Estimates for ideal, clean interfaces

{"compound": "Ca (111) on N-terminated Ti3AlN (111)", "method": "ML-predicted r2SCAN+rVV10", "remark": "this method has passed no lab check, and failed one on pairs that react", "work of separation W_sep [J/m^2]": 2.2}
{"compound": "CdAs2 (110) covered by Mg (0001)", "method": "ML-predicted r2SCAN+rVV10", "remark": "this method failed a lab check: work of separation", "work of separation W_sep [J/m^2]": 0.9}
{"compound": "Pm-3n Nb3Pt(110) on Fm-3m Pd(111)", "method": "ML-predicted r2SCAN+rVV10", "work of separation W_sep [J/m^2]": 5.1}
{"compound": "Pmmn Ag3Sn(100) on P63/mmc Ti2AlN(0001)", "method": "ML-predicted r2SCAN+rVV10", "work of separation W_sep [J/m^2]": 3.7}
{"compound": "tetragonal MoO2 (001) covered by ZrSiS (001)", "method": "ML-predicted r2SCAN+rVV10", "work of separation W_sep [J/m^2]": 1.7}
{"compound": "Pd4Se (110) covered by YSi (010)", "method": "ML-predicted r2SCAN+rVV10", "work of separation W_sep [J/m^2]": 3.9}
{"compound": "HfSiO4 (100) covered by OsSb2 (010)", "method": "ML-predicted r2SCAN+rVV10", "work of separation W_sep [J/m^2]": 0.6}
{"compound": "Ba2ZnSb2 (110) covered by Ni (111)", "method": "ML-predicted r2SCAN+rVV10", "remark": "this method failed a lab check: work of separation", "work of separation W_sep [J/m^2]": 1.2}
{"compound": "AlAs (110) covered by K3As (10-10)", "method": "ML-predicted r2SCAN+rVV10", "work of separation W_sep [J/m^2]": 0.4}
{"compound": "MgMoN2 (0001) covered by B6P (0001)", "method": "ML-predicted r2SCAN+rVV10", "work of separation W_sep [J/m^2]": 2.1}
{"compound": "Rh (111) on CaTiO3 (100)", "method": "ML-predicted r2SCAN+rVV10", "remark": "this method failed a lab check: a work of adhesion's change between two substrates", "work of separation W_sep [J/m^2]": 1.2}
{"compound": "I4/mmm SrGa4(112) on I4/mmm SnF4(001)", "method": "ML-predicted r2SCAN+rVV10", "remark": "this method failed a lab check: work of separation", "work of separation W_sep [J/m^2]": 1.1}
{"compound": "NaCl (100) covered by Y3Ge5 (011)", "method": "ML-predicted r2SCAN+rVV10", "remark": "this method failed a lab check: work of separation", "work of separation W_sep [J/m^2]": 0.6}
{"compound": "ZnGa2O4 (100) covered by SrMg (100)", "method": "ML-predicted r2SCAN+rVV10", "remark": "this method failed a lab check: work of separation", "work of separation W_sep [J/m^2]": 3.4}
{"compound": "TiSb2 (101) covered by Hf2Si (101)", "method": "ML-predicted r2SCAN+rVV10", "work of separation W_sep [J/m^2]": 2.9}
{"compound": "Pnma Ir2Si(001) on P42/mnm SnO2(100)", "method": "ML-predicted r2SCAN+rVV10", "remark": "this method failed a lab check: work of separation", "work of separation W_sep [J/m^2]": 1.8}